{"compound": "amorphous Hf39Zr38Al23 oxide", "method": "ML-r2SCAN+rVV10", "remark": "a learned potential made the glass", "E [GPa]": 146}
{"compound": "ReTi on a ZrO2 substrate, with 2 O/nm² at the interface", "method": "ML-r²SCAN", "remark": "a learned potential made the glass; this method failed a lab check", "effective work function (EWF) [eV]": 3.82}
{"compound": "MgTi4Fe2", "space_group": "F222", "method": "ML-r²SCAN", "resistivity ρ at 300 K [micro-ohm cm]": 106}
{"compound": "ordered Zn0.25Cd0.75Te (001) surface", "space_group": "P-4m2", "system": "from the bulk band edges", "method": "ML-HSE", "VBM depth below vacuum [eV]": 5.48}
{"compound": "TiAl3 (112)/Bi2Te3 (0001) contact", "method": "ML-r2SCAN+rVV10 with HSE06 band edges", "remark": "this method failed a lab check", "Ec − EF at the interface [eV]": -0.75}
{"compound": "Fe–Zr–Si glass (71 at.% Fe, 13 at.% Zr and 16 at.% Si)", "method": "ML-r²SCAN", "remark": "a learned potential made the glass", "volumetric mass density [g/cm³]": 7.00}
{"compound": "CuZn (110) coating on BaO-ended cubic perovskite-structured BaSnO3 (001)", "method": "ML-r2SCAN+rVV10 with HSE06 band edges", "Ec − EF at the interface [eV]": -0.15}
{"compound": "Y8ZnCd3", "space_group": "I4/mmm", "system": "(103) surface", "method": "ML-RPBE", "RPBE Ead(CO) [eV]": -2.70}
{"compound": "Hf0.9Mg0.1O1.9 on a 1L WSe2 substrate", "method": "ML-r2SCAN with hybrid band edges", "remark": "a learned potential made the glass; this method failed a lab check", "conduction band offset (insulator relative to the semiconductor) [eV]": 1.69}
{"compound": "S14H12BrF3O2", "space_group": "P21", "method": "ML-r2SCAN+rVV10", "valence-band hole effective mass [m_e]": 10.1}
{"compound": "amorphous Sn66In21Ga13 oxide", "method": "ML-r²SCAN", "remark": "a learned potential made the glass", "zero-frequency dielectric constant": 14.6}
{"compound": "amorphous Al47Si41Ti12 oxide", "method": "ML-r2SCAN with HSE06's shift", "remark": "a learned potential made the glass; this method failed a lab check", "predicted Tauc band gap [eV]": 4.44}
{"compound": "Rb8ZrMo6O24", "space_group": "C2/m", "method": "ML-r²SCAN", "predicted energy band gap [eV]": 4.46}
{"compound": "Ca3Ti3Al4In6O24 (100) surface", "space_group": "P-1", "system": "from the bulk band edges", "method": "ML-HSE", "VBM depth below vacuum [eV]": 7.49}
{"compound": "amorphous silicon yttrium oxynitride (Si0.91Y0.09O1.19N0.51)", "method": "an ML model of a learned potential", "volumetric mass density [g/cm³]": 2.78}
{"compound": "RbErO2 (0001)/Ba4Ta2O9 (10-10)", "method": "ML-r2SCAN+rVV10 with HSE06 band edges", "remark": "4f levels left out", "ΔEv (film relative to the substrate) [eV]": 1.26}
{"compound": "InxAl1−xN (x = 0.125)/GaN interface, pseudomorphic on Al0.625Ga0.375N(0001)", "method": "ML-HSE06 + spin-orbit coupling", "remark": "this method failed a lab check", "ΔEv (first layer relative to the second layer) [eV]": -0.49}
{"compound": "Ba2(CN2)BrF", "space_group": "Cm", "method": "ML-r2SCAN+rVV10", "electron effective mass m* [m_e]": 0.64}
{"compound": "Fe (110) coating on C (110) (diamond type)", "method": "ML-r2SCAN+rVV10 with HSE06 band edges", "Ec − EF at the interface [eV]": 4.03}
{"compound": "LiS", "space_group": "Fm-3m", "system": "(100) surface", "method": "ML-r²SCAN", "specific surface energy [J/m^2]": 0.27}
{"compound": "InxGa1−xAs (x = 0.5)/Al0.5Ga0.5As0.25Sb0.75 interface, pseudomorphic on InP(001)", "method": "ML-HSE06 + spin-orbit coupling", "remark": "this method failed a lab check", "ΔEc (second layer relative to the first layer) [eV]": 0.97}
{"compound": "BAs (001)/ScGa interface", "method": "ML-r2SCAN with HSE06 band edges", "remark": "this method failed a lab check", "Ec − EF at the interface [eV]": 0.98}
{"compound": "amorphous silicon yttrium calcium oxynitride (Si0.56Y0.38Ca0.06O0.121N1.086)", "method": "ML-r2SCAN+rVV10", "remark": "a learned potential made the glass", "formation energy E_f [eV/atom]": -1.62}
{"compound": "Cu2CdBaTe2Se2 (101) surface", "space_group": "C2", "method": "ML-r2SCAN+rVV10", "specific surface energy [J/m^2]": 0.46}